formula, method, electron Schottky barrier [eV]
Zn(0001)/MgSiN2(010) interface, ML-r2SCAN+rVV10 with HSE06 band edges, 2.73
Ir(111)/BaWO4(101) interface, ML-r2SCAN+rVV10 with HSE06 band edges, 3.18
TiAl(101)/MgF2(110) interface, ML-r2SCAN+rVV10 with HSE06 band edges, 2.45
Ca(111) on TiO2-ended SrTiO3(001) (cubic perovskite structure), ML-r2SCAN+rVV10 with HSE06 band edges, -0.13
Au(001)/LaPO4(001) interface, ML-r2SCAN+rVV10 with HSE06 band edges, 3.89
Ni(111) on C(111) (diamond structure), ML-r2SCAN+rVV10 with HSE06 band edges, 3.97
CuPd(110)/CaO(001) interface, ML-r2SCAN+rVV10 with HSE06 band edges, 3.01
Au(001) on BaO(001) (rock salt structure), ML-r2SCAN+rVV10 with HSE06 band edges, 2.30